Surrogate-model predictions

Q: What does ML-predicted HSE give for the K-F pair (K_i–F_O) in HfO2 (Pca21) (remark: shallow levels aren't counted)?
A: The (2+/0) transition level above the valence band is 5.15 eV.

Task: estimate the ML-predicted HSE result for the S-La pair (SO–LaBe) in wurtzite BeO (remark: shallow levels aren't counted).
Answer: (+/-) transition level above the valence band 7.69 eV

Q: What does estimated HSE give for the Nb-C pair (NbGa–CO) in β-Ga2O3 (C2/m) (remark: shallow levels aren't counted)?
A: The (6+/2+) transition level above the valence band is 1.66 eV.

Task: estimate the estimated HSE result for B on Y's site next to interstitial C in cubic Y2O3 (Ia-3) (remark: shallow levels aren't counted).
Answer: (0/-) acceptor level above the valence band 3.9 eV

Q: What does ML-predicted HSE give for Ga on O's site next to In on Mg's site in MgO (Fm-3m) (remark: shallow levels aren't counted)?
A: The (2+/+) double donor level above the valence band is 2.56 eV.

Task: estimate the ML-HSE result for the Mn-As pair (Mn_i–As_Ga) in wurtzite GaN (remark: shallow levels aren't counted).
Answer: (+/0) donor level above the valence band 2.47 eV

Q: What does ML-estimated HSE give for the P-Mo pair (PCa–MoCa) in CaF2 (Fm-3m) (remark: shallow levels aren't counted)?
A: The (+/0) donor level above the valence band is 6.01 eV.

Task: estimate the surrogate HSE result for the F-Al pair (FAs–AlB) in cubic BAs (remark: shallow levels aren't counted).
Answer: (2+/+) double donor level above the valence band 0.24 eV

Q: What does ML-HSE give for the Fe-Ge pair (Fe_i–Ge_Zr) in m-ZrO2 (remark: shallow levels aren't counted)?
A: The (+/-) transition level above the valence band is 3.47 eV.

Q: What does ML-estimated HSE give for the vacancy-Cl pair (VGe–ClGe) in diamond-cubic Ge (Fd-3m) (remark: shallow levels aren't counted)?
A: The (0/-) acceptor level above the valence band is 0.2 eV.

Q: What does ML-estimated HSE give for the Zn-C pair (ZnLa–CO) in hexagonal La2O3 (P-3m1) (remark: shallow levels aren't counted)?
A: The (2-/3-) triple acceptor level above the valence band is 3.82 eV.

Task: estimate the surrogate HSE result for the F-Ta pair (F_i–Ta_Ti) in anatase (TiO2) (remark: shallow levels aren't counted).
Answer: (2+/+) double donor level above the valence band 0.7 eV

Q: What does estimated HSE give for the Ba-Al pair (BaZr–AlHf) in HfZrO4 (Pc) (ordered alloy) (remark: shallow levels aren't counted)?
A: The (0/-) acceptor level above the valence band is 1.06 eV.

Task: estimate the ML-estimated HSE result for the H-Ge pair (H_i–Ge_Ga) in 3C-GaP (remark: shallow levels aren't counted).
Answer: (2+/0) transition level above the valence band 0.68 eV

Task: estimate the surrogate HSE result for the vacancy-Ta pair (VAs–TaAl) in cubic AlAs (remark: shallow levels aren't counted).
Answer: (0/-) acceptor level above the valence band 1.55 eV

Q: What does estimated HSE give for the N-Re pair (N_i–Re_Sr) in tetragonal SrTiO3 (I4/mcm) (remark: shallow levels aren't counted)?
A: The (7+/6+) transition level above the valence band is 0.55 eV.

Q: What does surrogate HSE give for the Sn-Mn pair (SnSi–MnSi) in beta-Si3N4 (remark: shallow levels aren't counted)?
A: The (-/2-) double acceptor level above the valence band is 3.36 eV.

Q: What does ML-predicted HSE give for the Ta-Ba pair (TaAl–BaLa) in rhombohedral LaAlO3 (R-3c) (remark: shallow levels aren't counted)?
A: The (2+/+) double donor level above the valence band is 0.07 eV.

Q: What does ML-estimated HSE give for the Re-Ag pair (ReSi–AgHf) in hafnon (HfSiO4) (remark: shallow levels aren't counted)?
A: The (3-/4-) transition level above the valence band is 6.5 eV.

Task: estimate the ML-predicted HSE result for the N-S pair (N_i–S_As) in zinc-blende GaAs (remark: shallow levels aren't counted).
Answer: (+/0) donor level above the valence band 0.06 eV

Task: estimate the ML-predicted HSE result for the P-N pair (PO–NO) in c-In2O3 (remark: shallow levels aren't counted).
Answer: (5+/4+) transition level above the valence band 0.13 eV

Task: estimate the ML-estimated HSE result for the Li-Be pair (LiAl–BeAl) in corundum (Al2O3) (remark: shallow levels aren't counted).
Answer: (+/0) donor level above the valence band 0.87 eV